# ML estimates

Calculations on YbKO2 [No. 166] with ML-r²SCAN yield an electron effective mass of 22.3 m₀.
Calculations on Mn3ZrO8 [No. 166] with ML-r²SCAN+U+rVV10 yield an electron effective mass of 1.57 m₀.
With ML-r²SCAN+U, we obtain for NiBi2GeO4 [No. 1] an electron effective mass of 0.49 m₀.
Calculations on KTlBa2I6 [No. 146] with ML-r²SCAN+rVV10 yield an electron effective mass of 1.07 m₀.
Calculations on RbBaO2 [No. 11] with ML-r²SCAN yield an electron effective mass of 1.05 m₀.
Calculations on Sn6H14Cl2N2Se2K [No. 2] with ML-r²SCAN+rVV10 yield an electron effective mass of 0.58 m₀.
Calculations on Rb(NH3)2I [No. 15] with ML-r²SCAN+rVV10 yield an electron effective mass of 0.39 m₀.
With ML-r²SCAN, we obtain for Pb3W2O9 [C2] an electron effective mass of 1.91 m₀.
Calculations on C6H6AgN3O5 [No. 2] with ML-r²SCAN+rVV10 yield an electron effective mass of 5.5 m₀.
With ML-r²SCAN+rVV10, we obtain for VO2F·H2O [P1] an electron effective mass of 3.8 m₀.
With ML-r²SCAN+rVV10, we obtain for C6H10HgO2 [No. 49] an electron effective mass of 1.46 m₀.
With ML-r²SCAN, we obtain for Li6Ca3MgP2N8 [P1] an electron effective mass of 0.91 m₀.
With ML-r²SCAN, we obtain for CaPdSeO6 [P312] an electron effective mass of 2.69 m₀.
Calculations on SrMgNi(PO4)2 [No. 2] with ML-r²SCAN+U yield an electron effective mass of 30 m₀.
With ML-r²SCAN+rVV10, we obtain for BaPrAgSe3 [No. 11] an electron effective mass of 0.51 m₀.
Calculations on C8H7Br2NO [No. 14] with ML-r²SCAN+rVV10 yield an electron effective mass of 4.9 m₀.